Formula  Space group  Method  Remark  Result
In0.5Ga0.5As0.75Sb0.25/AlSb0.9375As0.0625 heterojunction, (001) orientation, at the in-plane lattice constant of Al0.75Ga0.25Sb  -  ML-HSE06 + SOC  this method failed a lab check  conduction band offset of AlAs0.0625Sb0.9375 with respect to In0.5Ga0.5As0.75Sb0.25 1.25 eV
TaAl3Zn2Re2Sn  P4/mmm  ML-r²SCAN  -  bulk modulus B0 159 GPa